Compound & Functional & Remark & Estimated gap without tail states [eV] \\
\hline
GaAsTeSe glass (atomic ratio Ga:As:Te:Se = 17:52:11:20) & ML-r2SCAN+D3 & a learned potential made the glass & 1.37 \\